At the ML-r²SCAN+rVV10 level, cubic Ga9Sn10Ge5P18 [I-43m] shows a modulus of rigidity (G) of 38 GPa. At the ML-r²SCAN with HSE06 band edges level, the point defect Ho_Y in triclinic yttrium zirconium oxide Y4Zr3O12 [P1] (Δμ at the growth limit of lowest defect ΔHf) (remark: further charges may be stable) shows an E_form (EF at midgap) of 0.0 eV. According to ML-r²SCAN+rVV10, a-Hf0.6Si0.38Ti0.02O2 (remark: a learned potential made the glass) has a density ρ of 6.4 g/cm³. According to ML-DFT (r2SCAN), monoclinic strontium silver germanide Sr3Ag7Ge4 [C2/m] has a predicted energy gap of 0.0 eV. At the ML-r²SCAN+rVV10 level, monoclinic sodium protactinium oxide Na3PaO4 [P2/c] shows a bulk elastic modulus of 74 GPa. At the ML-hybrid DFT (HSE06) level, monoclinic Li3Ni4SbO8(101) surface [C2/m] (from the bulk band edges) shows an IP of 5.9 eV. At the ML-DFT (r2SCAN) level, a-Ga0.67Ti0.04Ge0.07Se0.22 (remark: a learned potential made the glass) shows a static k value of 20. At the ML-r²SCAN+rVV10 with HSE06 band edges level, a MgB4(001)/Sc2O3(100) heterostructure, coincidence cell 2 shows a valence band lineup (film measured from the substrate) of 4.2 eV. At the ML-r²SCAN+rVV10 with HSE06 band edges level, the Ag(111)/Lu2O3(100) interface (remark: this method failed a lab check) shows an n-type Schottky barrier of 2.7 eV. According to ML-hybrid DFT (HSE06), monoclinic C6H8Cl2N2O2Zn [Pc] has a predicted energy gap of 5.4 eV. According to ML-DFT (r2SCAN), the (21-1) surface of Ca2NiHfO6 [P21/c] has an IP of 6.1 eV. At the ML-r²SCAN+rVV10 level, amorphous Zn58Fe25Al17 oxide (remark: a learned potential made the glass) shows a density ρ of 5.0 g/cm³. At the ML-r²SCAN+rVV10 with HSE06 band edges level, the point defect F_Se in cubic cadmium beryllium selenide Cd3BeSe4 [P-43m] (Δμ at the growth limit of lowest defect ΔHf) (remark: further charges may be stable) shows an E_form (EF at midgap) of 1.7 eV. According to ML-r²SCAN with HSE06's shift, a-Zr0.44La0.27Ge0.23Hf0.06O1.865 (remark: a learned potential made the glass; this method failed a lab check) has a predicted E_Tauc of 5.3 eV. At the ML-hybrid DFT (HSE06) level, monoclinic Ge3CO20 [C2/m] shows a predicted energy gap of 3.4 eV. At the ML-DFT (r2SCAN) level, tetragonal Fr3K3Be12BAs11(110) surface [P4_2/mnm] shows an IP of 3.1 eV. According to ML-r²SCAN+rVV10, P(010)/TaON(11-1) (remark: this method failed a lab check) has a separation work of 0.4 J/m2. At the ML-DD-r²SCANH level, monoclinic CaZnCr2C5O13 [P2_1] shows a predicted energy gap of 5.4 eV. At the ML-r²SCAN+rVV10 level, Al4BiSb3 [I-42m] shows an isotope-pure κph at T = 300 K, averaged over directions (BTE, r2SCAN) of 28 W/(m K). According to ML-DFT (r2SCAN), monoclinic C8H10CdCl2N4 [Pc] has an isotope-pure κph at T = 300 K, averaged over directions (BTE, r2SCAN) of 0.9 W/(m K). According to ML-DFT (r2SCAN), amorphous Al53Si37Y10 oxide (remark: a learned potential made the glass) has a formation energy per atom of -3.1 eV atom⁻¹. According to ML-r²SCAN+rVV10 with HSE06 band edges, the Pb(100)/ThOTe(001) interface (remark: this method failed a lab check) has an n-type Schottky barrier of -0.2 eV. According to ML-r²SCAN+D4, the (110) surface of Bi(TeO3)Nb [F-43m] has a surface formation energy of 0.4 J/m2. At the ML-r²SCAN+rVV10 level, I-42d AgInTe2(110) on P-31m SrSb2O6(10-12) (remark: this method failed a lab check) shows a separation work of 0.7 J/m2. At the ML-r²SCAN+rVV10 level, triclinic SrCa3Sn4As6P2(1-11) surface [P-1] (from the bulk band edges) shows an IP of 4.3 eV. According to ML-HSE06+SOC, In0.5625Ga0.4375As/AlP on In0.5Al0.5As(001) (remark: this method failed a lab check) has a conduction band lineup (second layer measured from the first layer) of 0.3 eV. According to ML-hybrid DFT (HSE06), triclinic Ba6La2YSc12In9O6 [P1] has a predicted energy gap of 0.0 eV. According to ML-DFT (r2SCAN), triclinic RbHf3ZrIO12 [P-1] has a static dielectric constant ε0 of 14. According to ML-r²SCAN and r²SCAN+rVV10, Ba4Sb2O [I4/mmm] has a static dielectric constant ε0 of 30. According to ML-DFT (r2SCAN), PbKAsS3 [Pmn21] has a mh* of 1.3 m_e. At the ML-r²SCAN+rVV10 with HSE06 band edges level, interstitial H in GaAl2Sb3 [Cc] (in the growth that favours it most) (remark: further charges may be stable) shows an E_form (EF at midgap) of 1.6 eV. At the ML-r²SCAN+rVV10 level, bilayer NbTe2 (remark: this method failed a lab check) shows an interfacial work of separation of 0.45 J/m2.